Machine-learning estimates.

Calculations on Au4N5S3Si3Sr8 in No. 29 with ML-r2SCAN yield a figure of merit ρ0λ of 71 ×10⁻¹⁶ Ω m².